Machine-learning estimates, not calculations

ML-estimated r2SCAN predicts that migration of the Mn interstitial in MgO (neutral charge state) has a migration barrier of 0.27 eV.
ML-predicted r2SCAN predicts that W migration by the interstitial mechanism in GaAs [F-43m] (zinc-blende, charge +2) has a migration barrier of 1.4 eV.
estimated r2SCAN gives migration of the Zn interstitial in β-Ga2O3 (neutral charge state) a migration barrier of 0.46 eV.
ML-estimated HSE06 predicts that migration of the N interstitial in monoclinic ZrO2 (1+ charge state) has a migration barrier of 2.55 eV.
ML-estimated HSE06 predicts that I migration by the interstitial mechanism in GeO2 [P3121] (α-quartz, charge -1) has a migration barrier of 0.35 eV.
ML-predicted HSE06 predicts that migration of the N interstitial in cuprite Cu2O (1- charge state) has a migration barrier of 1.4 eV.
ML-estimated r2SCAN predicts that migration of the Mo interstitial in zircon-type HfSiO4 (neutral charge state) has a migration barrier of 0.94 eV.
estimated HSE06 predicts that N migration by the interstitial mechanism in GaSb [F-43m] (zinc-blende, charge +1) has a migration barrier of 1.01 eV.
ML-predicted r2SCAN gives migration of the Ni interstitial in bulk 2H-WSe2 (1+ charge state) a migration barrier of 0.88 eV.
ML-predicted r2SCAN predicts that migration of the S interstitial in bixbyite Y2O3 (2+ charge state) has a migration barrier of 1.66 eV.
ML-estimated r2SCAN gives migration of the Au interstitial in InP (1- charge state) a migration barrier of 0.79 eV.
ML-r2SCAN predicts that vacancy-mediated As diffusion on the O sublattice in θ-Al2O3 (1+ charge state) has a migration barrier of 2.86 eV.
ML-r2SCAN predicts that migration of the vanadium interstitial in 3C-SiC (2+ charge state) has a migration barrier of 2.48 eV.
estimated r2SCAN predicts that vacancy-mediated Mo diffusion on the Zn sublattice in ZnSe (3- charge state) has a migration barrier of 1.56 eV.
ML-predicted r2SCAN gives Y migration by the interstitial mechanism in LaAlO3 [R-3c] (rhombohedral, charge +3) a migration barrier of 2.11 eV.
surrogate r2SCAN predicts that vacancy-mediated Hf diffusion on the Cd sublattice in CdTe (1- charge state) has a migration barrier of 1.38 eV.